Machine-learning estimates, not calculations

Task: estimate the ML-r2SCAN+rVV10 result for R-3m Sr2NI(10-11) on P42/mmc PtS(110).
Answer: interface separation energy 1.24 J/m²

Q: What does ML-r2SCAN+rVV10 give for YH2(111) (Fm-3m) grown on Cu2CdSiTe4(001) (I-42m) (remark: this method failed a lab check: work of separation)?
A: The interface separation energy is 0.85 J/m².

Q: What does ML-r2SCAN+rVV10 give for Hf5Al3N(10-10) (P63/mcm) grown on AlP(110) (F-43m) (remark: this method failed a lab check: work of separation)?
A: The interface separation energy is 1.99 J/m².

Q: What does ML-r2SCAN+rVV10 give for Nb(110) (Im-3m) grown on Na2PtO2(010) (Immm) (remark: this method failed a lab check: work of separation)?
A: The interface separation energy is 1.65 J/m².

Task: estimate the ML-r2SCAN+rVV10 result for La(100) (Fm-3m) grown on YPt3(100) (Pm-3m).
Answer: interface separation energy 4.28 J/m²

Q: What does ML-r2SCAN+rVV10 give for Pm-3m TmMg(100) on Pa-3 PdAs2(100)?
A: The interface separation energy is 3.17 J/m².

Task: estimate the ML-r2SCAN+rVV10 result for TiC(100) (Fm-3m) grown on Rb2O(100) (Fm-3m) (remark: this method failed a lab check: work of separation).
Answer: interface separation energy 0.38 J/m²

Task: estimate the ML-r2SCAN+rVV10 result for SrSn2As2(0001) (R-3m) grown on Ba2ZnBi2(110) (Ibam) (remark: this method failed a lab check: work of separation).
Answer: interface separation energy 0.45 J/m²